Estimates, from a fitted model

Each compound, then its ML-estimated atomic volume [Å³]
C3N6Sc2 is 13.79
Rb12Yb4Cl6O21 is 19.73
triclinic B6F13S (P-1, triclinic) is 13.87
Sr6FeP2N7 is 17.43
TbCuGe (I4/mmm) is 19.08
CdH5Si4N2ClO3 is 13.73
ScP2Rh is 15.38
Zn3O4 is 11.28
HfSnRu is 18.52
Er5Al3Ni3Sn4 is 20.1
SrSiF6 is 12.12
TbCoCd is 20.3
In3Pb2S2 is 27.1
ZnH2 is 11.14
Li2FeSiTe0.08O3.92 is 10.85
Ga9Fe3Rh2 is 14.51